Task: estimate the ML-r2SCAN result for SrBiO(TaO$_{4}$) in P$\bar{1}$, no. 2 (at 300 K).
Answer: 50% thermal conductivity accumulation frequency 41 cm^-1